Values estimated by a neural network for possibly hypothetical materials:

formula	space group	case	functional	remark	result
Cu₂SiS₃	Cc, monoclinic	substitutional Mg impurity at the Cu site	ML-r2SCAN with HSE06 band edges	further charges may be stable	E(0/+) - E_VBM 2.20 eV
interface between CaGe and ZnO(000-1)	-	-	ML-r2SCAN with HSE06 band edges	this method failed a lab check	Schottky barrier height for electrons -0.02 eV
Y₆Hf₄Pd₁₅Pt₁₅ intermetallic	P6₃/mmc, hexagonal	-	ML-DFT-r2SCAN	-	predicted energy gap 0.00 eV
La3InC	Pm-3m	(110) surface	ML-DFT-r2SCAN	-	surface formation energy 0.83 J/m2
VRh on 4H-SiC(0001)	-	-	ML-DFT-r2SCAN	-	specific interface energy γi 0.56 J/m2
zinc tin selenide ZnSnSe₃	P222₁, orthorhombic	-	ML-DFT-r2SCAN	without LO-TO splitting	top zone-centre optical mode 253 cm^-1
Ta3Co7Sn2	P-4m2	(001) surface	ML-RPBE	-	H adsorption energy (RPBE) -0.39 eV
Sn16SeS31	P31	Sr on Se's site	ML-r2SCAN+rVV10 with HSE06 band edges	further charges may be stable	E(0/+) - E_VBM 1.23 eV
potassium radium indium fluoride KRaInF₄	P2₁/m, monoclinic	-	ML-r2SCAN+rVV10	-	electron effective mass 0.82 m_e
AgSbS	Cmcm, orthorhombic	(102)-oriented surface	an ML model of the study of adsorption in HSE06+D4 (starting from r2SCAN's structures)	-	E_ads(F) from HSE06+D4 0.05 eV
interface of PbZrO₃ with BiGaₓLu₁₋ₓO₃ (x = 0.5), coherently strained to (001)-oriented KNbO₃	-	-	an ML model of a dielectric-dependent hybrid with spin–orbit coupling	this method failed a lab check	hole barrier from PbZrO₃ into BiGa₀.₅Lu₀.₅O₃ -0.09 eV
lithium beryllium niobium oxide Li₂BeNb₄O₈	R-3m, rhombohedral	-	ML-DFT-r2SCAN	-	electron effective mass 2.70 m_e
amorphous Zr–Hf–O (30.3 at.% Zr, 3 at.% Hf and 66.7 at.% O)	-	-	ML-r2SCAN+rVV10	a learned potential made the glass	formation energy per atom -3.67 eV per atom
CoAl(110) on SrHfO3(001) (orthorhombic perovskite structure)	-	-	ML-r2SCAN+rVV10 with HSE06 band edges	-	Schottky barrier height for electrons 2.00 eV
NiGe(001) [Pnma] on ZnS(100) [F-43m]	-	-	ML-r2SCAN+rVV10 with HSE06 band edges	this method failed a lab check	Schottky barrier height for electrons 1.62 eV
interface of β-AlGaO₃ with β-(InₓGa₁₋ₓ)₂O₃ (x = 0.125), coherently strained to (010)-oriented β-Al₁.₅In₀.₂₅Ga₀.₂₅O₃	-	-	an ML model of a dielectric-dependent hybrid with spin–orbit coupling	this method failed a lab check	hole barrier from β-AlGaO₃ into β-In₀.₂₅Ga₁.₇₅O₃ -0.02 eV
magnesium mercury tin telluride Mg₁₁Hg₄SnTe₁₆	I-42m, tetragonal	-	ML-GW (G0W0 from r2SCAN)	-	predicted energy gap 1.19 eV
NbMnFe	Imma	-	ML-DFT-r2SCAN	-	G-modulus 98 GPa
interface of SrZrO₃ with BaₓPb₁₋ₓHfO₃ (x = 0.5), coherently strained to (001)-oriented SrTiO₃	-	-	an ML model of a dielectric-dependent hybrid with spin–orbit coupling	this method failed a lab check	hole barrier from SrZrO₃ into Ba₀.₅Pb₀.₅HfO₃ -0.96 eV
La3Si on amorphous ZrO2	-	-	ML-DFT-r2SCAN	a learned potential made the glass	unrelaxed work of adhesion 3.73 J/m2
BaNb₉Ga₃AsSe₂₁	R-3m, rhombohedral	(0001)-oriented surface	ML-r2SCAN+rVV10	-	work function φ 4.59 eV
C₂₆H₃₄I₂N₆Ge	P-1, triclinic	-	ML-DFT-HSE06	-	predicted energy gap 3.31 eV
RhPd₁₄Zn intermetallic	Amm2, orthorhombic	(001)-oriented surface	an ML model of the study of adsorption in HSE06+D4 (starting from r2SCAN's structures)	-	E_ads(H) from HSE06+D4 -0.81 eV
stack with a mixed oxide of tin (75%) and praseodymium (25%) between amorphous SiO₂ and amorphous HfO₂	-	-	ML-DFT-r2SCAN	a learned potential made the glass; this method failed a lab check; the HfO2 is largely crystalline	gate threshold voltage shift -0.182 V